{"formula": "monolayer MoSi2N4 on a NbSe2 electrode", "xc": "ML-r2SCAN+rVV10 with HSE06 band edges", "remark": "this method failed a lab check", "electron Schottky barrier [eV]": 1.90}
{"formula": "rhombohedral lanthanum scandium sulfide (La3Sc5S8)", "sg": "R-3m", "xc": "ML-r²SCAN", "B_0 [GPa]": 98}
{"formula": "Al0.9375Ga0.0625As0.875P0.125/GaAs0.625P0.375 heterojunction, (110) orientation, at the in-plane lattice constant of GaAs", "xc": "ML-HSE06 with spin–orbit coupling", "remark": "this method failed a lab check", "ΔE_v (Al0.9375Ga0.0625As0.875P0.125 relative to GaAs0.625P0.375) [eV]": -0.47}
{"formula": "P21/m TiS3(001) on I-42d ZnGeAs2(110)", "xc": "ML-r2SCAN+rVV10 with HSE06 band edges", "ΔE_v (TiS3 relative to ZnGeAs2) [eV]": -0.67}
{"formula": "trigonal HgGaIn3P4Se", "sg": "P-3", "case": "P_Se center", "xc": "ML-HSE", "remark": "further charges may be stable", "acceptor level (0/-1) above E_v [eV]": 0.16}
{"formula": "Tm2Ti2O7", "sg": "Fd-3m", "case": "Sc on Tm's site, in the growth that favours it most", "xc": "ML-r2SCAN with HSE06 band edges", "remark": "further charges may be stable", "formation energy ΔE_f with the Fermi level at the center of the bandgap [eV]": 0.27}
{"formula": "orthorhombic strontium manganese tin oxide (Sr15Mn16SnO48)", "sg": "Fmm2", "xc": "ML-HSE", "estimated band-gap energy [eV]": 1.58}
{"formula": "amorphous Ge0.13Sb0.06Te0.69Se0.12", "xc": "ML-r2SCAN+D3", "remark": "a learned potential made the glass", "formation energy per atom [eV per atom]": 0.04}
{"formula": "amorphous Te54Al42Sc4 oxynitride with 23% N", "xc": "ML-r²SCAN", "remark": "a learned potential made the glass", "formation energy per atom [eV per atom]": -1.83}
{"formula": "crystalline PtZrC2 on amorphous ZrO2 with 2 O/nm² between them", "xc": "ML-r²SCAN", "remark": "a learned potential made the glass; this method failed a lab check", "gate electrode EWF [eV]": 3.82}
{"formula": "tetragonal sodium aluminum telluride (NaAlTe2)", "sg": "I-42d", "case": "Te_Al center", "xc": "ML-r2SCAN+rVV10 with HSE06 band edges", "remark": "further charges may be stable", "acceptor level (0/-1) above E_v [eV]": 1.31}
{"formula": "amorphous Al63Ca25P12 oxide", "xc": "ML-r2SCAN with HSE06's shift", "remark": "a learned potential made the glass; this method failed a lab check", "estimated optical band gap (Tauc) [eV]": 5.94}
{"formula": "BiIr2Ge2", "sg": "I4/mmm", "case": "(001) surface", "xc": "ML-r²SCAN", "E_vac − E_F [eV]": 3.89}
{"formula": "Li2SbSe3", "sg": "Pnma", "case": "(010) surface", "xc": "an ML model of the study of adsorption in HSE06 (starting from r2SCAN+rVV10's structures)", "DFT-HSE06 adsorption energy of atomic hydrogen [eV]": -0.19}
{"formula": "BaB2Se6(001) (Cmce)/GaAs(110) (F-43m) junction", "xc": "ML-r2SCAN+rVV10 with HSE06 band edges", "ΔE_v (BaB2Se6 relative to GaAs) [eV]": -0.94}
{"formula": "rhombohedral PbSbTeSeI", "sg": "R-3m", "xc": "ML-r2SCAN+rVV10", "average electron effective mass [mₑ]": 0.180}